Estimates for ideal, clean interfaces

surrogate r2SCAN+rVV10 predicts that P4/nmm HfSiS(001) on Pnma ScAlO3(100) (remark: this method failed a lab check: work of separation) has a W_sep of 0.38 J/m^2.

surrogate r2SCAN+rVV10 predicts that CuGaSe2(110) covered by KO(010) has a W_sep of 0.42 J/m^2.

surrogate r2SCAN+rVV10 predicts that trigonal GeO2(10-11) covered by FeSi(110) has a W_sep of 1.51 J/m^2.

surrogate r2SCAN+rVV10 gives LaPd3(100) covered by HoTl(100) a W_sep of 3.64 J/m^2.

surrogate r2SCAN+rVV10 gives Fd-3m YIr2(111) on Pm-3m NdCd(100) a W_sep of 3.46 J/m^2.

surrogate r2SCAN+rVV10 predicts that AgCu2PS4(110) covered by Ag(100) (remark: this method failed a lab check: work of separation) has a W_sep of 0.75 J/m^2.

surrogate r2SCAN+rVV10 predicts that K3AuO(100) covered by LaMg3(110) (remark: this method failed a lab check: work of separation) has a W_sep of 0.76 J/m^2.

surrogate r2SCAN+rVV10 gives AgYTe2(001) covered by Ca2Ta2O7(100) a W_sep of 1.63 J/m^2.

surrogate r2SCAN+rVV10 predicts that TiAlN2(110) [rock salt (100)] covered by Ti3InN(111) has a W_sep of 2.48 J/m^2.

surrogate r2SCAN+rVV10 predicts that tetragonal MoO2(001) covered by Na(110) has a W_sep of 1.27 J/m^2.

surrogate r2SCAN+rVV10 predicts that Pd2Si(10-10) covered by ZrH2(112) has a W_sep of 2.73 J/m^2.

surrogate r2SCAN+rVV10 predicts that Ta2C(01-11) covered by Ca(110) has a W_sep of 1.88 J/m^2.

surrogate r2SCAN+rVV10 predicts that CaZn2As2(0001) covered by Pt2Si(101) (remark: this method failed a lab check: work of separation) has a W_sep of 1.8 J/m^2.

surrogate r2SCAN+rVV10 predicts that Pmmn Cu3Ge(100) on I4/mmm WSi2(110) has a W_sep of 3.08 J/m^2.

surrogate r2SCAN+rVV10 gives LiOH(001) covered by MnIr(112) (remark: this method failed a lab check: work of separation) a W_sep of 0.75 J/m^2.

surrogate r2SCAN+rVV10 gives CoAl(110)/TiO2(001) (anatase type) (remark: this method failed a lab check: a work of adhesion's change between two substrates) a W_sep of 1.4 J/m^2.

surrogate r2SCAN+rVV10 gives Zr(0001)/ZrO2(001) (baddeleyite type) (remark: this method failed a lab check: a work of adhesion's change between two substrates) a W_sep of 2.73 J/m^2.

surrogate r2SCAN+rVV10 predicts that Ca2PI(0001) covered by NbB(111) (remark: this method failed a lab check: work of separation) has a W_sep of 0.39 J/m^2.

surrogate r2SCAN+rVV10 predicts that MnO(100) covered by NiSb(10-10) (remark: this method failed a lab check: work of separation) has a W_sep of 0.72 J/m^2.

surrogate r2SCAN+rVV10 gives BaZrO3(100) covered by FeGa3(001) a W_sep of 1.32 J/m^2.

surrogate r2SCAN+rVV10 predicts that Y2BiO2(101) covered by TaSi2(10-11) has a W_sep of 1.55 J/m^2.

surrogate r2SCAN+rVV10 predicts that R-3m B13C2(01-12) on Cm ScAl3N4(010) [wurtzite (11-20)] (remark: this method failed a lab check: work of separation) has a W_sep of 3.69 J/m^2.

surrogate r2SCAN+rVV10 gives Pnma ScAlO3(001) on P42/mnm GeO2(100) a W_sep of 2.29 J/m^2.

surrogate r2SCAN+rVV10 gives Fm-3m Ag(110) on Pbcm PbO(100) (remark: this method failed a lab check: work of separation) a W_sep of 0.7 J/m^2.

surrogate r2SCAN+rVV10 gives ZnSnF6(01-12) covered by Pd2B(101) (remark: this method failed a lab check: work of separation) a W_sep of 0.5 J/m^2.

surrogate r2SCAN+rVV10 predicts that ScB12(100) covered by Ni2In3(0001) has a W_sep of 2.35 J/m^2.

surrogate r2SCAN+rVV10 gives AlTaO4(010) covered by TaO2(100) (remark: this method failed a lab check: work of separation) a W_sep of 1.69 J/m^2.

surrogate r2SCAN+rVV10 predicts that PdCu3(111) covered by AuZn(100) has a W_sep of 3.12 J/m^2.

surrogate r2SCAN+rVV10 predicts that Ir(111) covered by Mg(10-10) has a W_sep of 3.49 J/m^2.

surrogate r2SCAN+rVV10 predicts that P4/mbm Hf3Si2(100) on Fd-3m LaRu2(110) has a W_sep of 4.28 J/m^2.

surrogate r2SCAN+rVV10 predicts that α-W(100) covered by Nb4N5(001) has a W_sep of 5.11 J/m^2.

surrogate r2SCAN+rVV10 gives Ti3AlN(110) covered by PdCu3(110) a W_sep of 4.16 J/m^2.